Surrogate-model predictions

1. zinc-blende InP, P at an In site next to substitutional Ti on the In sublattice: estimated HSE06 (remark: shallow levels aren't counted) +2/+1 level relative to the VBM 0.72 eV
2. 4H-SiC, Bi_Si-O_i complex: estimated HSE06 (remark: shallow levels aren't counted) ε(+1/-1) above the valence band maximum 1.9 eV
3. Hf0.5Zr0.5O2 in hafnia's polar orthorhombic form, with Hf and Zr in alternate (001) planes, F_O substitution next to P on the O site: estimated HSE06 (remark: shallow levels aren't counted) position of the +2/0 level above the VBM 2.5 eV
4. Si2N2O [Cmc21], Re interstitial, q = +1, orthorhombic: estimated HSE06 migration barrier 0.86 eV
5. monoclinic HfO2 [P21/c], F atom occupying an O site paired with Si replacing an O atom: estimated HSE06 energy released by the reaction F_O(+1) + Si_O(+4) → F_O–Si_O(+5) -0.54 eV
6. α-Al2O3, extra, interstitial sodium atom beside silicon substituting for oxygen: ML-estimated HSE06 (remark: shallow levels aren't counted) 0/-1 level relative to the VBM 4.73 eV
7. low quartz (SiO2), N at an interstitial site and N occupying one O site on neighbouring sites: surrogate HSE06 neutral binding energy 2.66 eV
8. tetragonal ZrO2, In atom at an interstitial site, q = +1: estimated r2SCAN hopping barrier for long-range diffusion 1.45 eV
9. wurtzite GaN [P63mc], interstitial Cu next to interstitial F: ML-predicted HSE06 (remark: shallow levels aren't counted) transition level above valence band (+2/+1) 0.11 eV
10. bixbyite In2O3 [Ia-3], As_O-Y_In pair: ML-HSE06 binding energy for As_O(+3) + Y_In(0) → As_O–Y_In(+3) 0.17 eV
11. bulk hexagonal BN, substitutional Si on the B site directly beside substitutional F on the N site: estimated HSE06 (remark: shallow levels aren't counted) distance of the 0/-1 level below the conduction band 1.48 eV
12. diamond-cubic Ge, Ca_Ge-H_i complex: estimated HSE06 charge-neutral pair binding energy 1.43 eV
13. diamond cubic Si [Fd-3m], interstitial Mn atom immediately neighbouring a single Te atom replacing Si: estimated HSE06 (remark: shallow levels aren't counted) transition level above valence band (+1/0) 1.13 eV
14. wurtzite AlN [P63mc], nearest-neighbor pair of a Zr_Al substitution and oxygen on the nitrogen site: estimated HSE06 (remark: shallow levels aren't counted) ε(+1/0) − E_V 4.26 eV
15. β-Ga2O3, substitutional Re on the Ga site and the S-on-O substitution on neighbouring sites: ML-estimated HSE06 binding energy with the Fermi level at mid-gap -0.17 eV